ML-HSE06 with spin–orbit coupling predicts that GaAs0.125P0.875/GaAs0.5P0.25Sb0.25 on GaAs0.875P0.125(110) (remark: this method failed a lab check) has a valence band offset (GaAs0.125P0.875 relative to GaAs0.5P0.25Sb0.25) of -0.62 eV. ML-HSE06 with spin–orbit coupling gives In0.5625Ga0.4375As/Al0.1875Ga0.8125As0.3125Sb0.6875 on InP(110) (remark: this method failed a lab check) a valence band offset (In0.5625Ga0.4375As relative to Al0.1875Ga0.8125As0.3125Sb0.6875) of -0.50 eV. ML-HSE06 with spin–orbit coupling predicts that the AlP0.25Sb0.75/In0.5Al0.5As0.6875Sb0.3125 heterojunction, (001) orientation, at the in-plane lattice constant of GaAs0.375Sb0.625 (remark: this method failed a lab check) has a valence band offset (AlP0.25Sb0.75 relative to In0.5Al0.5As0.6875Sb0.3125) of 0.00 eV. ML-HSE06 with spin–orbit coupling predicts that the In0.3125Ga0.6875Sb/In0.1875Al0.8125As0.5Sb0.5 heterojunction, (001) orientation, at the in-plane lattice constant of In0.9625Ga0.0375P (remark: this method failed a lab check) has a valence band offset (In0.3125Ga0.6875Sb relative to In0.1875Al0.8125As0.5Sb0.5) of 0.91 eV. ML-HSE06 with spin–orbit coupling predicts that the In0.125Ga0.875Sb/InAs0.3125P0.6875 heterojunction, (001) orientation, at the in-plane lattice constant of In0.9375Al0.0625As (remark: this method failed a lab check) has a valence band offset (In0.125Ga0.875Sb relative to InAs0.3125P0.6875) of 0.87 eV. ML-HSE06 with spin–orbit coupling predicts that the ZnTe/AlAs heterojunction, (110) orientation, at the in-plane lattice constant of InAs (remark: this method failed a lab check) has a valence band offset (ZnTe relative to AlAs) of 0.12 eV. ML-HSE06 with spin–orbit coupling predicts that Si/In0.4375Ga0.5625P on Ge(001) (remark: this method failed a lab check) has a valence band offset (Si relative to In0.4375Ga0.5625P) of 0.29 eV. ML-HSE06 with spin–orbit coupling predicts that the Cd0.75Mg0.25S0.5Se0.5/GaSb heterojunction, (001) orientation, at the in-plane lattice constant of GaSb (remark: this method failed a lab check) has a valence band offset (Cd0.75Mg0.25S0.5Se0.5 relative to GaSb) of -1.77 eV.